# Predictions of a model fitted to DFT for real and hypothetical materials

According to ML-DFT (r2SCAN), Ge₃Rh₂Se₃ (space group No. 148) has a directionally averaged lattice thermal conductivity κl at 300 K for a monoisotopic composition (Peierls–Boltzmann equation, r2SCAN) of 10 W/(m K). According to ML-r2SCAN+rVV10, NiSb₂(010) on InGaSb₂(100) [zincblende (110)] (remark: this method failed a lab check) has an ideal work of separation of 0.9 J/m^2.